Estimated by a model fitted to DFT

ML-estimated r2SCAN+rVV10 gives CsN3(112) [I4/mcm] on LaP(100) [Fm-3m] a W_sep of 0.6 J m⁻².
ML-estimated r2SCAN+rVV10 gives BaB2Se6(001) [Cmce] on Li3Sb(110) [Fm-3m] a W_sep of 0.5 J m⁻².
ML-estimated r2SCAN+rVV10 gives InSe(0001) [P-6m2] on AuBr(001) [P42/ncm] a W_sep of 0.2 J m⁻².
ML-estimated r2SCAN+rVV10 gives YAg(100) [Pm-3m] on TiAl(101) [P4/mmm] a W_sep of 2.7 J m⁻².
ML-estimated r2SCAN+rVV10 gives Im-3m Cr(110) on Fddd Ag2SO4(011) (remark: this method failed a lab check: work of separation) a W_sep of 2 J m⁻².
ML-estimated r2SCAN+rVV10 gives NiSi2(110) [Fm-3m] on ZrB12(110) [Fm-3m] a W_sep of 3.2 J m⁻².
ML-estimated r2SCAN+rVV10 predicts that rhenium diboride-type ReB2(10−10) with a Ce(001) overlayer (remark: this method has passed no lab check, and failed one on pairs that react) has a W_sep of 4.1 J m⁻².
ML-estimated r2SCAN+rVV10 gives CaGeN2(001) [I-42d] on BiO2(100) [C2/c] a W_sep of 2 J m⁻².
ML-estimated r2SCAN+rVV10 predicts that P21212 Pd7Se4(010) on Pna21 CdP2(100) (remark: this method failed a lab check: work of separation) has a W_sep of 1.6 J m⁻².
ML-estimated r2SCAN+rVV10 gives YSi2(001) [I41/amd] on Sc2Se3(001) [Fddd] (remark: this method failed a lab check: work of separation) a W_sep of 0.8 J m⁻².
ML-estimated r2SCAN+rVV10 gives FeB-type ZrSi(111) with an Os(0001) overlayer (remark: this method has passed no lab check, and failed one on pairs that react) a W_sep of 4.2 J m⁻².
ML-estimated r2SCAN+rVV10 predicts that Cu(111) [Fm-3m] on HgI2(001) [P42/nmc] (remark: this method failed a lab check: work of separation) has a W_sep of 1.1 J m⁻².
ML-estimated r2SCAN+rVV10 predicts that delafossite-type PtCoO2(11−20) with a Sn(100) overlayer (remark: this method has passed no lab check, and failed one on pairs that react) has a W_sep of 2 J m⁻².
ML-estimated r2SCAN+rVV10 gives NiSb(10-10) [P63/mmc] on ZnS(110) [F-43m] (remark: this method failed a lab check: work of separation) a W_sep of 0.4 J m⁻².
ML-estimated r2SCAN+rVV10 predicts that Zr(10-10) [P63/mmc] on Sb2TeSe2(0001) [R3m] (remark: this method failed a lab check: work of separation) has a W_sep of 2.7 J m⁻².
ML-estimated r2SCAN+rVV10 gives I-42m V3S(100) on Fm-3m Pd(110) a W_sep of 4 J m⁻².
ML-estimated r2SCAN+rVV10 gives CaIn2P2(0001) [P63/mmc] on ZrGeO4(001) [I41/a] a W_sep of 1.1 J m⁻².
ML-estimated r2SCAN+rVV10 gives Ca3PN(100) [Pm-3m] on Ba2SnO4(001) [I4/mmm] a W_sep of 0.8 J m⁻².
ML-estimated r2SCAN+rVV10 predicts that Im-3m W(100) on Fm-3m LaP(100) (remark: this method failed a lab check: work of separation) has a W_sep of 2.7 J m⁻².
ML-estimated r2SCAN+rVV10 gives TaC(100) [Fm-3m] on Cs2ZrCl6(100) [Fm-3m] (remark: this method failed a lab check: work of separation) a W_sep of 0.3 J m⁻².
ML-estimated r2SCAN+rVV10 predicts that Pm-3m HoTl(111) on P-3m1 Ta2C(0001) has a W_sep of 3.2 J m⁻².
ML-estimated r2SCAN+rVV10 gives Cu(100) [Fm-3m] on Rb2HgO2(001) [I4/mmm] (remark: this method failed a lab check: work of separation) a W_sep of 0.3 J m⁻².
ML-estimated r2SCAN+rVV10 predicts that P63/mmc Ta4AlC3(0001) on R-3m RbDyO2(0001) (remark: this method failed a lab check: work of separation) has a W_sep of 0.5 J m⁻².
ML-estimated r2SCAN+rVV10 gives W2C(101) [Pbcn] on Fe(111) [Im-3m] a W_sep of 4.8 J m⁻².
ML-estimated r2SCAN+rVV10 gives Re(0001) on BaO(110) (rock salt structure) (remark: this method failed a lab check: a work of adhesion's change between two substrates) a W_sep of 1.4 J m⁻².
ML-estimated r2SCAN+rVV10 gives Sr-terminated cubic perovskite-type SrMoO3(001) with a Hf(0001) overlayer (remark: this method has passed no lab check, and failed one on pairs that react) a W_sep of 1.8 J m⁻².
ML-estimated r2SCAN+rVV10 predicts that In6WO12(0001) [R-3] on SrMg2Sb2(0001) [P-3m1] has a W_sep of 1 J m⁻².
ML-estimated r2SCAN+rVV10 gives Pm-3m BaNbO3(100) on P212121 BeO2H2(001) (remark: this method failed a lab check: work of separation) a W_sep of 0.9 J m⁻².
ML-estimated r2SCAN+rVV10 gives Pnnm CaCl2(110) on P63mc PbI2(0001) a W_sep of 0.1 J m⁻².
ML-estimated r2SCAN+rVV10 gives C2/c Cu6Sn5(100) on P-4m2 AlInAs2(100) [zincblende (110)] (remark: this method failed a lab check: work of separation) a W_sep of 1.2 J m⁻².
ML-estimated r2SCAN+rVV10 gives YSi2(101) [I41/amd] on Ta2B(101) [I4/mcm] a W_sep of 4.2 J m⁻².
ML-estimated r2SCAN+rVV10 gives Cr2AlC(0001) [P63/mmc] on PtSe2(0001) [P-3m1] a W_sep of 2.3 J m⁻².